Estimates, from a fitted model

Columns: ML-estimated Debye temperature Θ_D [K]; ML-estimated formation enthalpy [eV/atom]; ML-estimated atomic volume [Å³]; ML-estimated thermal conductivity κ [W/(m K)]
Ta<sub>0.1</sub>Ru<sub>0.9</sub>: 455, -0.09, 14.02, 36
BaRh1.8Fe0.2P2 (I4/mmm): 296, -1.01, 19.43, 12
CoYP: 411, -1.17, 16.43, 5.1
PrCu2Ge (Fm-3m): 277, -0.51, 18.15, 15
Ba5Bi3 (P63/mcm): 139, -1.05, 43.8, 0.8
Ir<sub>2</sub>Al<sub>2</sub>O<sub>7</sub>: 538, -2.00, 9.66, 13
LaGeRh: 231, -0.95, 21.7, 4.9
TaRhP: 322, -0.84, 13.95, 8.0
CuZrGe: 406, -0.64, 16.25, 15
SrCo<sub>1.9</sub>Fe<sub>0.1</sub>Si<sub>2</sub>: 387, -0.51, 16.69, 25
NaCu3Pt4O12: 370, -0.78, 10.53, 6.1
ZnTa<sub>2</sub>C: 381, -0.47, 14.03, 26
Ta0.515Nb0.515Se2: 213, -0.95, 21.6, 5.1
Mn<sub>4</sub>ZnLu (F-43m): 331, -0.16, 15.48, 9
PdLuTe: 183, -1.06, 22.4, 8
Ru<sub>4</sub>DyP<sub>12</sub>: 560, -0.67, 15.13, 6.5
CrBPt2: 286, -0.31, 12.30, 13
Gd<sub>0.9</sub>Tb<sub>0.1</sub> (P6<sub>3</sub>/mmc): 174, -0.10, 32.9, 5.9
SmAlCo4: 341, -0.29, 14.42, 15
CdBa<sub>2</sub>Sb<sub>2</sub>: 181, -0.95, 36.9, 0.8
Na<sub>2</sub>In<sub>3</sub>Ag<sub>3</sub>Sb<sub>2</sub>Se<sub>10</sub>: 183, -0.52, 25.2, 0.35
Rh<sub>4</sub>PdLu: 311, -0.42, 15.78, 28
Rh<sub>2</sub>AlZr: 346, -1.03, 15.45, 28
ZnSrSb (Pnma): 237, -0.74, 28.3, 1.9
HoRh4Ge2: 325, -0.78, 15.73, 10
TePd<sub>2</sub>Sb: 189, -0.48, 20.3, 16
Si<sub>0.02</sub>Ge<sub>0.98</sub>: 367, -0.03, 22.7, 17
Ga<sub>2</sub>Cs: 189, -0.23, 30.9, 3.0
V<sub>1.13</sub>Se<sub>0.6</sub>Te<sub>1.4</sub>: 186, -0.54, 22.8, 2.4
CeZn<sub>12</sub>Fe<sub>4</sub>: 328, -0.13, 14.85, 14
Ag<sub>0.5</sub>Sn<sub>0.5</sub>: 187, -0.01, 22.2, 55
Ni<sub>3</sub>LaO<sub>2</sub>: 354, -1.52, 13.09, 12